Estimates, from a fitted model

Columns: ML-estimated melting point [kelvin]; ML-estimated thermal conductivity [W/(cm K)]; ML-estimated Young's modulus [GPa]; ML-estimated Debye temperature θ_D [kelvin]; ML-estimated formation enthalpy [eV per atom]
PrGePd3 (space group Pm-3m) is 1400 0.108 100 226 -0.84
Li₀.₀₃Y₀.₉₇ is 1600 0.116 60 239 -0.07
SrY₅ (space group P6₃/mmc, hexagonal) is 1400 0.065 45 207 -0.01
KTeInO is 1000 0.0157 36 177 -1.27
YGe₀.₁S₀.₉₁O₀.₀₁₅ is 2200 0.164 120 343 -2.18
Nd26In9Fe8 is 1000 0.0088 58 185 -0.32
EuH₄Br₄ is 500 0.0111 23 168 -1.04
zinc metaborate (space group I-42d, tetragonal) is 1600 0.135 270 774 -2.52
AlC₂ is 1700 0.493 190 651 0.19
Cs₃TbI₆ is 990 0.00430 13 98.1 -1.75
Ba₂EuBr₇ is 1000 0.0078 29 149 -2.37
VO₀.₈₅₈₅S₀.₁₅₁₅ is 2400 0.070 230 569 -2.10
K8CeO6 (space group R-3) is 1200 0.0200 54 318 -1.92
Ag₂Se₅W₂ is 1300 0.0098 59 169 -0.36
NaSrBr₃ (space group Cmcm, orthorhombic) is 850 0.0074 26 175 -2.22
Ag₂HgSiS₄ is 1100 0.00401 47 208 -0.42
SnCdAg₂S₄ is 1200 0.0097 41 204 -0.43
YHO2 is 1600 0.0489 130 473 -2.92
H4C6Cl2OF is 410 0.0182 10 212 -0.27
YH₃NI₃ is 710 0.0128 20 148 -0.97
ZrAu is 1900 0.369 170 267 -0.59
SBr4 is 310 0.0098 12 116 -0.13
CeGa₃ is 1500 0.155 120 277 -0.59
Cu₁₇Ge₄ is 1100 0.57 130 325 -0.02